YHgPO (P4/nmm), interstitial Na; an ML model of the study of a defect (r2SCAN, against HSE06's band edges) (remark: further charges may be stable); defect formation energy for a midgap Fermi level, minimized over the allowed atomic chemical potentials 2.11 eV
Si (silicon) (P63/mmc), H interstitial defect (H(i)), growth conditions giving the lowest defect formation energy; ML-r2SCAN with HSE06 band edges (remark: further charges may be stable); defect formation energy at mid-gap 2.26 eV